1. Li$_2$Ti$_3$AlVPt$_{12}$ [No. 166]: ML-DFT (r2SCAN) absorptive part ε$_2$ of the complex permittivity for 633 nm light 31.0
2. Ca$_3$Zr$_2$Cu$_{12}$Pt [No. 139]: ML-DFT (r2SCAN) absorptive part ε$_2$ of the complex permittivity for 633 nm light 15.3
3. RaRh$_4$O$_8$ [No. 166]: ML-DFT (r2SCAN) absorptive part ε$_2$ of the complex permittivity for 633 nm light 0.2
4. GdY$_2$ScSb$_4$Pd$_3$ [No. 65]: ML-DFT (r2SCAN) absorptive part ε$_2$ of the complex permittivity for 633 nm light 18.6
5. S6GaAs2Se3 [C2/m]: ML-DFT (r2SCAN) absorptive part ε$_2$ of the complex permittivity for 633 nm light 3.3
6. LaIn$_2$Ni$_2$ [No. 12]: ML-DFT (r2SCAN) absorptive part ε$_2$ of the complex permittivity for 633 nm light 17.0
7. Mo3Rh5 [Cmmm]: ML-DFT (r2SCAN) absorptive part ε$_2$ of the complex permittivity for 633 nm light 45.6
8. Sr$_2$PdAg$_2$ [No. 12]: ML-DFT (r2SCAN) absorptive part ε$_2$ of the complex permittivity for 633 nm light 11.2
9. Ba$_4$Sr$_2$Sc$_2$TaAl$_3$ [No. 11]: ML-DFT (r2SCAN) absorptive part ε$_2$ of the complex permittivity for 633 nm light 14.4
10. VPtZn [No. 107]: ML-DFT (r2SCAN) absorptive part ε$_2$ of the complex permittivity for 633 nm light 26.8
11. CuAg$_6$Ga [No. 123]: ML-DFT (r2SCAN) absorptive part ε$_2$ of the complex permittivity for 633 nm light 5.9
12. RhAuZn$_2$ [No. 123]: ML-DFT (r2SCAN) absorptive part ε$_2$ of the complex permittivity for 633 nm light 16.8